## glassy W81Ta19
ML-r²SCAN results
remark: a learned potential made the glass; the modulus is about 15% above a fully relaxed glass's
Young's modulus (Y): 213 GPa

## NbTe2/β-Ga2O3(100)
ML-r²SCAN results
interfacial energy γ: 1.06 J/m²

## monolayer WS2 on Cu3Au(111)
ML-r²SCAN+rVV10 results
unrelaxed W_sep: 0.71 J/m²

## Rh3CuAlGe5 (space group Immm)
ML-r²SCAN, quasi-harmonic to first order results
mean linear thermal expansion coefficient at room temperature from r2SCAN: 12.0 ×10⁻⁶ K⁻¹